Estimated by a model fitted to DFT

Q: What does ML-estimated r2SCAN+rVV10 give for an InGaP₂(112) [zincblende (110)]/rhombohedral BaTiO₃(11-20) stack?
A: The work of separation is 1.2 J/m².

Task: estimate the ML-estimated r2SCAN+rVV10 result for a Ti₂N(110)/NbIr₃(110) stack.
Answer: work of separation 5.7 J/m²

Q: What does ML-estimated r2SCAN+rVV10 give for Zn(0001) in contact with Mo₂N(100) (remark: this method has passed no lab check, and failed one on pairs that react)?
A: The work of separation is 2.4 J/m².

Q: What does ML-estimated r2SCAN+rVV10 give for a Rh₂P(110)/LiTl(110) stack?
A: The work of separation is 2.2 J/m².